Estimated by a model fitted to DFT

[ML-HSE06] diamond cubic Si (Fd-3m), single Cl interstitial and an interstitial C atom on neighbouring sites (remark: shallow levels aren't counted): energy of the 0/-1 transition above the valence band top = 0.99 eV
[ML-estimated HSE06] θ-Al2O3 (C2/m), nearest-neighbour configuration of W at a site normally held by Al and a single O interstitial (remark: shallow levels aren't counted): +3/+2 charge-state transition energy above the VBM = 1.09 eV